Learned estimates of DFT results for materials that may not exist:

At the ML-r2SCAN+U and HSE06 level, thallium manganese fluoride (Tl2MnF5) [P4/mmm] shows a static ε_r of 14.5. According to ML-r2SCAN on a learned potential's paths, rhodium diffusing interstitially in intermetallic RhGa [P213] (path: the easiest) has a diffusion barrier of 0.65 eV. At the ML-r2SCAN+U level, francium molybdenum chloride (FrMoCl6) [C2/c] shows a predicted band-gap energy of 0.92 eV. At the ML model of a dielectric-dependent hybrid+SOC level, the junction between Ba0.5Pb0.5SnO3 and Sr0.5Pb0.5SnO3 (substrate: BaSnO3(001)) (remark: this method failed a lab check) shows a conduction-band offset (Sr0.5Pb0.5SnO3 minus Ba0.5Pb0.5SnO3) of 0.55 eV.